Estimated by a model fitted to DFT

monoclinic HfO2 (P21/c), nearest-neighbour configuration of one B atom in place of a host Hf atom and Ta at a site normally held by Hf; estimated HSE06; charge-neutral pair binding energy 4.09 eV
4H-SiC, vanadium-on-carbon substitution neighboring a chlorine-on-carbon substitution; ML-predicted HSE06; pairing energy (> 0 is attractive) for Cl_C× + vanadium_C× → (Cl_C-vanadium_C)× 1.08 eV